Estimated by a model fitted to DFT

| compound | method | remark | work of separation per unit area [J/m²] |
|---|---|---|---|
| Ni (100) on AlP (100) | surrogate r2SCAN+rVV10 | this method failed a lab check: work of separation | 3.57 |
| NdSe (100) on AgGaS$_2$ (101) | surrogate r2SCAN+rVV10 | this method failed a lab check: work of separation | 1.28 |
| KF (100) on GaP (110) | surrogate r2SCAN+rVV10 | - | 0.27 |
| Nb (100) on Cu$_3$TaTe$_4$ (100) | surrogate r2SCAN+rVV10 | this method failed a lab check: work of separation | 1.82 |